These calculated values have been blurred a little, so none is exact

Formula	Symmetry	Case	Method	Remark	Result
w-AlN	-	C on the N site next to Sc on the Al site	approximate HSE06	-	(0/3+) charge transition level below the CBM 4.9 eV
h-BN	P63/mmc	Mg on the B site next to Si on the B site	approximate HSE06	the host may rearrange around Mg_B–Si_B(-1); the host may rearrange around Mg_B–Si_B(-2)	(2-/-) charge transition level below the CBM 0.84 eV
monoclinic HfO2	P21/c	Ca on Hf's site next to Nb on Hf's site	approximate HSE06	-	(2-/-) charge transition level below the CBM 1.44 eV
2H-WS2	P63/mmc	N on S's site next to a vacancy of W	approximate HSE06	-	(2-/-) charge transition level below the CBM 1.43 eV